Output of a DFT surrogate for possibly hypothetical materials (not first-principles results).

| crystal | space group | theory | result |
|---|---|---|---|
| GdF3 | Pm-3m | ML-r2SCAN shifted to the HSE06 gap | estimated onset energy in excess of the band gap E_g 0.236 eV |
| Sc3CuTe2 | C2/m | ML-r2SCAN | minimum Drude plasma frequency over polarization directions 1.67 eV |